PuC15F64 (P-43m, cubic) by ML-HSE06 -> predicted Eg 3.30 eV
Li2SrGeSe3S (Cm, monoclinic) by ML-HSE06 -> predicted Eg 2.47 eV
LiGe3N4 (Pca21, orthorhombic) by ML-HSE06 -> predicted Eg 3.94 eV
B4Ir2O9 (P-3c1) by ML-HSE06 -> predicted Eg 3.63 eV
lanthanum hafnium oxide La2Hf2O7 (P21, monoclinic) by ML-HSE06 -> predicted Eg 5.99 eV
cesium rubidium gold phosphide CsRbAuP (P21/m, monoclinic) by ML-HSE06 -> predicted Eg 1.42 eV
strontium magnesium zinc phosphide Sr3Mg5Zn10P12 (Pnnm, orthorhombic) by ML-HSE06 -> predicted Eg 1.45 eV
Th3S2O2 (Cm) by ML-HSE06 -> predicted Eg 0.00 eV
barium magnesium tin oxide Ba3Mg2Sn4O13 (Cmcm, orthorhombic) by ML-HSE06 -> predicted Eg 3.75 eV
Ni47Ge16Si (I4/mmm, tetragonal) by ML-HSE06 -> predicted Eg 0.00 eV
sodium lithium thallium fluoride Na9Li5Tl6F20 (P4/n, tetragonal) by ML-HSE06 -> predicted Eg 4.64 eV
bismuth niobium oxide Bi3NbO8 (Pc, monoclinic) by ML-HSE06 -> predicted Eg 2.34 eV